Surrogate-model predictions

Crystal & Theory & Remark & Interface separation energy [J/m^2] \\
\hline
monoclinic Pt$_{5}$Se$_{4}$(001) on rhombohedral SrNiF$_{6}$(10-10) & ML-estimated r²SCAN+rVV10 & this method failed a lab check: work of separation & 0.54 \\